Estimates from a network trained on simulations for known or invented materials (not simulated directly)

| Compound | Symmetry | Method | Bulk modulus under hydrostatic loading [GPa] |
|---|---|---|---|
| Y₄CuTeSb₂ | P2/m | ML-r2SCAN+rVV10 | 65 |
| Y2CuSb4 | P4/nmm | ML-r2SCAN+rVV10 | 72 |
| Ag₄Ti₃Al₂ | P1̄ | ML-DFT (r2SCAN) | 109 |
| Y₃RuIn₅ | P6̄2m | ML-DFT (r2SCAN) | 76 |
| BiInSeTe₂ | P2₁/m | ML-r2SCAN+rVV10 | 23 |
| UZr₇B₁₆ | P6/mmm | ML-DFT (r2SCAN) | 233 |
| FeCr₂O₈(PO₂) | C2/m | ML-r2SCAN+U+rVV10 | 37 |
| SrAuBi | P6₃mc | ML-DFT (r2SCAN) | 45 |